Estimates from a network trained on simulations for materials that may not exist (not simulated directly):

Formula  Theory  Ec − EF at the interface [eV]
Sr(111)/LiGaO2(010) (β-NaFeO2 structure) interface  ML-r2SCAN+rVV10 with HSE06 band edges  0.72
CuAu(101) on LaPO4(010) (monazite structure)  ML-r2SCAN+rVV10 with HSE06 band edges  3.97
Ir(001)/YOF(0001) (rhombohedral oxyfluoride structure) interface  ML-r2SCAN+rVV10 with HSE06 band edges  4.03
Bi(0001)/PbWO4(001) (scheelite structure) interface  ML-r2SCAN+rVV10 with HSE06 band edges  1.10